Estimated by a model fitted to DFT

- BeO(112̄0)/TlBiTe₂(101̄4): estimated r²SCAN+rVV10 work of separation per unit area 0.4 J/m2
- RbTmS₂(0001)/Sr₄P₂O(110): estimated r²SCAN+rVV10 work of separation per unit area 0.8 J/m2
- FeCo(110)/InGaO₃(112̄0): estimated r²SCAN+rVV10 (remark: this method failed a lab check: work of separation) work of separation per unit area 2 J/m2
- CoPt(001)/VRh₃(110): estimated r²SCAN+rVV10 work of separation per unit area 5.1 J/m2
- CoSi(110) covered by Sr(001): estimated r²SCAN+rVV10 (remark: this method has passed no lab check, and failed one on pairs that react) interface separation energy 1.9 J/m2
- Pm-3m LiTl(111) on Pm-3m YbPd(111): estimated r²SCAN+rVV10 work of separation per unit area 2.4 J/m2
- Fm-3m NbN(100) on I4/mmm ZrAl3(001): estimated r²SCAN+rVV10 work of separation per unit area 2.2 J/m2
- VRh₃(111)/Th₃N₄(0001): estimated r²SCAN+rVV10 (remark: this method failed a lab check: work of separation) work of separation per unit area 2.2 J/m2
- Se(101̄0)/LiZnN(110): estimated r²SCAN+rVV10 work of separation per unit area 0.8 J/m2
- CoSi₂(111)/MoC(112̄0): estimated r²SCAN+rVV10 work of separation per unit area 3.4 J/m2
- Cmcm DyCl3(001) on F-43m InAs(110): estimated r²SCAN+rVV10 work of separation per unit area 0.3 J/m2
- Fm-3m Ni(100) on I4/mmm Sr3Ti2O7(001): estimated r²SCAN+rVV10 (remark: this method failed a lab check: work of separation) work of separation per unit area 0.9 J/m2
- TaN(112̄0) (P6̄2m)/ZrC(100): estimated r²SCAN+rVV10 work of separation per unit area 1.5 J/m2
- P-31c Ti6O(0001) on Pm-3m YZn(100): estimated r²SCAN+rVV10 work of separation per unit area 3.4 J/m2
- TlI(010)/GeSe(100): estimated r²SCAN+rVV10 work of separation per unit area 0.4 J/m2
- Nb₆C₅(111̄)/Co₂B(211): estimated r²SCAN+rVV10 work of separation per unit area 3.4 J/m2
- Cu₃Al(100)/NiGe(011): estimated r²SCAN+rVV10 work of separation per unit area 2.5 J/m2
- Nb₃Sn(110)/Zr₂Se(100): estimated r²SCAN+rVV10 work of separation per unit area 2.6 J/m2
- Co-terminated CoSi(111) covered by Ga(010): estimated r²SCAN+rVV10 (remark: this method has passed no lab check, and failed one on pairs that react) interface separation energy 2.5 J/m2
- Nb₅Ge₃(211)/InBi(001): estimated r²SCAN+rVV10 work of separation per unit area 2 J/m2
- CdCN₂(011̄2)/Sr₂PdO₃(001): estimated r²SCAN+rVV10 work of separation per unit area 0.7 J/m2
- ZnGa₂O₄(100)/SnSe(010) (Cmcm): estimated r²SCAN+rVV10 work of separation per unit area 0.9 J/m2
- OsP₂(010)/CaZn₂P₂(101̄1): estimated r²SCAN+rVV10 work of separation per unit area 0.8 J/m2
- Ag₂SeO₄(011)/AlAs(110): estimated r²SCAN+rVV10 work of separation per unit area 1.7 J/m2
- SrGa₄(103)/Zn₂SnO₄(001) [spinel (100)]: estimated r²SCAN+rVV10 (remark: this method failed a lab check: work of separation) work of separation per unit area 1.5 J/m2
- Nb₅Se₄(100)/Sr₂Nb₂O₇(010): estimated r²SCAN+rVV10 (remark: this method failed a lab check: work of separation) work of separation per unit area 0.2 J/m2
- NiSi(001)/4H SiC(112̄0): estimated r²SCAN+rVV10 (remark: this method failed a lab check: work of separation) work of separation per unit area 2.9 J/m2
- HfB₂(0001)/Ba₃Nb₂O₈(011̄2): estimated r²SCAN+rVV10 (remark: this method failed a lab check: work of separation) work of separation per unit area 1.5 J/m2
- Sc₂Si₂O₇(010)/LiO(101̄0): estimated r²SCAN+rVV10 work of separation per unit area 1.1 J/m2
- Pm-3m Ti3AlN(100) on Pnma TiB(001): estimated r²SCAN+rVV10 work of separation per unit area 5.6 J/m2
- CaZn₂As₂(0001)/SrSb₂O₆(112̄0): estimated r²SCAN+rVV10 work of separation per unit area 0.9 J/m2
- KTbS₂(101̄4)/Te₂O₅(001): estimated r²SCAN+rVV10 work of separation per unit area 0.6 J/m2